Approximate values: calculated results with some random noise added.

This section concerns Hg0.0625Zn0.9375Se0.75Te0.25/Hg0.0625Mg0.9375S on GaAs(001), whose VBO (Hg₀.₀₆₂₅Zn₀.₉₃₇₅Se₀.₇₅Te₀.₂₅ − Hg₀.₀₆₂₅Mg₀.₉₃₇₅S) in approximate HSE06+SOC is about 1.85 eV.
The table lists the approximate HSE06+SOC VBO (MgSe₀.₈₁₂₅Te₀.₁₈₇₅ − AlP₀.₁₂₅Sb₀.₈₇₅) for MgSeTe (Te fraction 0.1875)/AlPSb (Sb fraction 0.875), pseudomorphic on GaSb(110) as about -1.79 eV.
Approximate HSE06+SOC | ZnCdSe (Zn fraction 0.6875)/ZnS₀.₀₆₂₅Se₀.₄₃₇₅Te₀.₅, pseudomorphic on MgS₀.₄₃₇₅Se₀.₅₆₂₅(001) | VBO (Zn₀.₆₈₇₅Cd₀.₃₁₂₅Se − ZnS₀.₀₆₂₅Se₀.₄₃₇₅Te₀.₅) | about -0.62 eV
As for CaSnO₃/KNbO₃, pseudomorphic on CaSnO₃(001), the VBO (CaSnO₃ − KNbO₃) with approximate dielectric-dependent hybrid+SOC comes out at about -0.74 eV.
For SiGe (Ge fraction 0.8125)/Ge, pseudomorphic on Ge(001), we find the approximate HSE06+SOC VBO (Si₀.₁₈₇₅Ge₀.₈₁₂₅ − Ge) to be about -0.13 eV.
Based on approximate HSE06+SOC, the VBO (In₀.₄₃₇₅Al₀.₅₆₂₅As − In₀.₅Al₀.₀₆₂₅Ga₀.₄₃₇₅As) for InAlAs (In fraction 0.4375)/In₀.₅Al₀.₀₆₂₅Ga₀.₄₃₇₅As, pseudomorphic on InP(001) is estimated at -0.42 eV.
Within approximate dielectric-dependent hybrid+SOC, the VBO (BiGaO₃ − Ba₀.₅Sr₀.₅TiO₃) for BiGaO₃/Ba₀.₅Sr₀.₅TiO₃, pseudomorphic on SrTiO₃(001) comes to 0.4 eV.
Here the VBO (In₀.₆₂₅Ga₀.₃₇₅Sb − In₀.₅₆₂₅Al₀.₄₃₇₅Sb) for InGaSb (In fraction 0.625)/InAlSb (In fraction 0.5625), pseudomorphic on In₀.₅₆₂₅Al₀.₄₃₇₅Sb(001) is given by approximate HSE06+SOC as 0.27 eV.
For GaP/AlPSb (Sb fraction 0.125), pseudomorphic on AlAs₀.₀₆₂₅P₀.₉₃₇₅(001), approximate HSE06+SOC gives the VBO (GaP − AlP₀.₈₇₅Sb₀.₁₂₅) as -0.01 eV.
If you need the VBO (In₀.₁₈₇₅Al₀.₁₈₇₅Ga₀.₆₂₅Sb − GaSb) for In₀.₁₈₇₅Al₀.₁₈₇₅Ga₀.₆₂₅Sb/GaSb, pseudomorphic on GaSb(001), approximate HSE06+SOC gives about -0.1 eV.
[approximate dielectric-dependent hybrid+SOC] The VBO (CaTiO₃ − LaAlO₃) for CaTiO₃/LaAlO₃, pseudomorphic on LSAT(001) is about 0.15 eV.
In this work, the VBO (Al₀.₈₇₅Ga₀.₁₂₅Sb − Al₀.₁₈₇₅Ga₀.₈₁₂₅Sb) for AlGaSb (Al fraction 0.875)/AlGaSb (Al fraction 0.1875), pseudomorphic on GaSb(001) at the approximate HSE06+SOC level is -0.25 eV.
Next is β-Ga₂O₃/β-(Al₀.₇₅In₀.₂₅)₂O₃, pseudomorphic on β-Al₀.₇₅In₀.₂₅GaO₃(010) (remark: this method failed a lab check: barrier for holes), where approximate dielectric-dependent hybrid+SOC puts the VBO (β-Ga₂O₃ − β-Al₁.₅In₀.₅O₃) at about 0.4 eV.
The approximate HSE06+SOC result for the VBO (In₀.₅₆₂₅Al₀.₂₅Ga₀.₁₈₇₅As − InP) of In₀.₅₆₂₅Al₀.₂₅Ga₀.₁₈₇₅As/InP, pseudomorphic on InP(001) is about 0.4 eV.
Result for AlGaAs (Al fraction 0.4375)/InGaP (In fraction 0.5), pseudomorphic on GaAs(001), approximate HSE06+SOC level, VBO (Al₀.₄₃₇₅Ga₀.₅₆₂₅As − In₀.₅Ga₀.₅P): 0.29 eV.
For reference, the approximate HSE06+SOC VBO (In₀.₅Al₀.₅As₀.₆₈₇₅Sb₀.₃₁₂₅ − In₀.₈₁₂₅Al₀.₁₂₅Ga₀.₀₆₂₅As) for In0.5Al0.5As0.6875Sb0.3125/In0.8125Al0.125Ga0.0625As on InAs(001) is 0.1 eV.
Turning to InAlP (In fraction 0.875)/InAlP (In fraction 0.375), pseudomorphic on GaAs(001), the approximate HSE06+SOC VBO (In₀.₈₇₅Al₀.₁₂₅P − In₀.₃₇₅Al₀.₆₂₅P) amounts to about 0.19 eV.
Approximate HSE06+SOC VBO (InAs − Al₀.₈₁₂₅Ga₀.₁₈₇₅As₀.₀₆₂₅Sb₀.₉₃₇₅) for InAs/Al₀.₈₁₂₅Ga₀.₁₈₇₅As₀.₀₆₂₅Sb₀.₉₃₇₅, pseudomorphic on GaSb(110): about -0.37 eV.
